Machine-learning estimates, not calculations

At the estimated r2SCAN+rVV10 level, zirconium(0001) on a Hf3Si2(110) substrate shows a work of separation of 3.9 J/m².

At the estimated r2SCAN+rVV10 level, hafnium(0001) on a rhodium(110) substrate shows a work of separation of 6.3 J/m².

According to estimated r2SCAN+rVV10, indium(101) on a Pd2Ge(11-21) substrate has a work of separation of 1.8 J/m².

At the estimated r2SCAN+rVV10 level, PtIn2(111) on a molybdenum diphosphide (021) substrate shows a work of separation of 1.7 J/m².

At the estimated r2SCAN+rVV10 level, gold(111) on an IrGe4(0001) substrate shows a work of separation of 2.2 J/m².

According to estimated r2SCAN+rVV10, Cu3Au(110) on a tantalum diboride (10-11) substrate has a work of separation of 2.7 J/m².

According to estimated r2SCAN+rVV10, P63/mmc Ta2AlC(0001) on R-3m MgCN2(01-12) (remark: this method failed a lab check: work of separation) has a work of separation of 1.5 J/m².

According to estimated r2SCAN+rVV10, P213 CoSi(110) on P42/mnm MnO2(110) (remark: this method failed a lab check: work of separation) has a work of separation of 2.1 J/m².